Machine-learning estimates, not calculations

Q: What does ML-predicted r2SCAN+rVV10 give for cubic GaAs(110) grown on tetragonal ZnF₂(110)?
A: The interface separation energy is 0.4 J/m^2.

Q: What does ML-predicted r2SCAN+rVV10 give for rutile-type IrO₂(100) grown on D03 Fe₃Si(110)?
A: The interface separation energy is 3.85 J/m^2.